Neural-network predictions for real and hypothetical materials (not calculations).

## Ga4Sb4TeZn [C2/c, #15], H at an interstitial site (H_i)
an ML model of the study of a defect (r2SCAN, against HSE06's band edges) results
remark: further charges may be stable
energy of formation of the defect with the Fermi energy at the gap centre, in the growth limit that favours it: 1.77 eV

## CaPt5Sc4 [P4/mmm, #123]
ML-r2SCAN results
compression modulus: 128 GPa

## Ge2NaPt4 [P4_2/mnm, #136]
ML-r2SCAN results
Drude plasma energy ħΩ_p: 4.11 eV

## Mo2O8Si [P2_1, #4]
ML-r2SCAN results
heat of formation: -2.24 eV atom⁻¹